# Learned estimates of DFT results for materials that may not exist (not first-principles results)

| Compound | Symmetry | Method | Estimated band gap [eV] |
|---|---|---|---|
| Cd5TeSe4 | I4/mmm | ML-DFT (r2SCAN) | 0.00 |
| ZnIn2Te2S2 | P1 | ML-r2SCAN+rVV10 | 1.43 |
| AuAl5S8 | F-43m | ML-DFT (r2SCAN) | 1.55 |
| KLi2Ba2F7 | R3 | ML-r2SCAN+rVV10 | 7.48 |
| EuSn3Ge3PI5 | Fdd2 | ML-DFT (r2SCAN) | 0.10 |
| Y2ZrO5 | C2/c | ML-r2SCAN+rVV10 | 4.38 |
| CuHgO(MoO4) | C2/c | ML-DFT (r2SCAN) | 1.23 |
| Li2Ca4TlIn2HO10 | P2 | ML-DFT (r2SCAN) | 2.23 |
| K5HfO4(OH) | C2/m | ML-DFT (r2SCAN) | 3.58 |
| Sr16Zr7RuO32 | P4/mmm | ML-r2SCAN0 | 3.35 |
| VHg2SeO3F5 | P2/c | ML-r2SCAN+rVV10 | 2.39 |
| Sb2XeF12 | P21 | ML-r2SCAN+rVV10 | 3.40 |
| BiIr2O7 | P21/c | ML-r2SCAN+rVV10 | 0.00 |
| Sc2NbFeAgPd | P4/nmm | ML-DFT (r2SCAN) | 0.00 |
| CrAs | Pnma | ML-DFT (LDA) | 0.00 |
| AgGa2Sn | C2/c | ML-DFT (r2SCAN) | 0.00 |
| HBF2 | Cc | ML-DFT (r2SCAN) | 7.61 |
| RuPd5Cu4 | P4/mmm | ML-DFT (r2SCAN) | 0.00 |
| La2Cd6Sn3 | P-62m | ML-DFT (r2SCAN) | 0.00 |
| Ni8Sb3Zn | P4/mmm | ML-DFT-PBEsol | 0.00 |
| Sc5AgIn6 | Immm | ML-DFT (r2SCAN) | 0.00 |
| Mn14Co7Ni2Ge8Ir | Cmcm | ML-DFT (r2SCAN) | 0.00 |
| Y3Ru3Cl2F23 | P212121 | ML-r2SCAN+rVV10 | 1.34 |
| CaMgBeO3 | P21/c | ML-DFT (r2SCAN) | 5.25 |